Compound, Symmetry, Case, Functional, Result
CaLiVO4, Pnma, at 300 K, ML-r2SCAN, lattice contribution to the thermal conductivity with 100 nm grains 2.3 W/mK
ScZn₂Rh₅, #71, -, ML-r2SCAN, reflectivity at 450 nm 61 %
Ga₆MoO₁₂, #63, -, ML-r²SCAN shifted to the HSE06 gap, 589 nm refractive index 2.2
Zr₂Nb₂Zn, #139, -, ML-r2SCAN, minimum unscreened ħω_p over polarizations 3.3 eV
La₃MnC₃, #63, "neutral carbon vacancy, C-rich regime", ML-r2SCAN, formation energy before relaxation 1.3 eV
Sc₂AgC, #166, -, ML-r2SCAN, interband contribution to ε_2 at 1 eV 13
MgCr₂PtN, #123, -, ML-r2SCAN, ρ × λ (worst axis) 34 ×10⁻¹⁶ Ω m²
Ni₂Se₂Sb, #11, -, ML-r2SCAN, interband contribution to ε_2 at 1 eV 32